Machine-learning estimates, not calculations

Crystal & Symmetry & System & Method & Remark & Result \\
\hline
wurtzite AlN & - & Ga_N-Mg_Al complex & ML-predicted HSE & - & binding energy of the complex (isolated defects minus complex) for neutral pair from neutral constituents 2.54 eV \\
A-La₂O₃ & - & Li_La-P_La complex & estimated HSE & - & binding energy of the complex (isolated defects minus complex) for Li_La²⁻ + P_La²⁻ ⇌ (Li_La-P_La)⁴⁻ 0.03 eV \\
monoclinic HfO₂ & - & Liᵢ-Nᵢ complex & estimated HSE & - & binding energy of the complex (isolated defects minus complex) for neutral pair from neutral constituents 3.49 eV \\
monoclinic O₂Zr & P2₁/c, no. 14 & Ca_Zr-Sn_Zr complex & ML-predicted HSE & shallow levels aren't counted & (2-/0) CTL above the VBM 1.38 eV \\
ordered ferroelectric Hf₀.₅Zr₀.₅O₂ & Pc, no. 7 & copper hopping between interstitial positions, 1+ charge state & surrogate r²SCAN & - & migration barrier 1.22 eV \\
α-Al2O3 & R-3c & Mg on Al's site next to interstitial Na & estimated HSE & - & binding energy of the complex (isolated defects minus complex) for Mg_Al⁰ + Naᵢ⁺ ⇌ (Mg_Al-Naᵢ)⁺ 0.28 eV \\
MgO & Fm-3m & N on O's site next to interstitial C & ML-HSE & - & binding energy of the complex (isolated defects minus complex) for E_F at the CBM -0.56 eV \\
wurtzite GaN & - & Fᵢ-Nᵢ complex & ML-HSE & - & binding energy of the complex (isolated defects minus complex) for Fᵢ⁰ + Nᵢ⁺ ⇌ (Fᵢ-Nᵢ)⁺ 1.53 eV \\
alpha-quartz O₂Si & - & C_O-Cᵢ complex & ML-HSE & - & binding energy of the complex (isolated defects minus complex) for neutral pair from neutral constituents 4.28 eV \\
sphalerite SeZn & - & Be_Zn-Na_Zn complex & ML-estimated HSE & - & binding energy of the complex (isolated defects minus complex) for neutral pair from neutral constituents 0.17 eV \\
C & Fd-3m & Mg on C's site next to Sc on C's site & surrogate HSE & - & binding energy of the complex (isolated defects minus complex) for neutral pair from neutral constituents 6.42 eV \\
O₄SiZr & I4₁/amd, no. 141 & Be_Si-Mnᵢ complex & ML-predicted HSE & - & binding energy of the complex (isolated defects minus complex) for Be_Si⁰ + Mnᵢ³⁺ ⇌ (Be_Si-Mnᵢ)³⁺ 3.1 eV \\